ML-r²SCAN+rVV10 gives glassy SiBAlGeOx (Si:B:Al:Ge = 48:28:18:6) (remark: a learned potential made the glass) a Young's modulus of 55 GPa. ML-r²SCAN with HSE06 band edges gives Br_O in monoclinic Y4Al2O9 (remark: further charges may be stable) a transition level above valence band (+1/0) of 5.22 eV. ML-r²SCAN with HSE06's shift predicts that glassy SiBLaTiOx (Si:B:La:Ti = 37:32:23:8) (remark: a learned potential made the glass; this method failed a lab check) has a predicted Tauc gap of 4.74 eV. ML-r2SCAN predicts that Cu3In6LaPd16 in Cc has a bulk modulus of 142 GPa.